compound & method & remark & density [g/cm³] \\
\hline
melt-quenched amorphous SbTeS (atomic ratio Sb:Te:S = 39:29:32) & ML-r2SCAN+rVV10 & a learned potential made the glass & 5.02 \\
a-TiCaMoW (atomic ratio Ti:Ca:Mo:W = 58:36:3:3) & ML-r2SCAN & a learned potential made the glass & 3.20 \\
melt-quenched amorphous WTeSeS (atomic ratio W:Te:Se:S = 43:22:15:20) & ML-r2SCAN+rVV10 & a learned potential made the glass & 9.31 \\
melt-quenched amorphous Si$_{19.1}$B$_{11.9}$Y$_{8.8}$O$_{42.1}$N$_{18.1}$ & ML-r2SCAN+rVV10 & a learned potential made the glass & 3.15 \\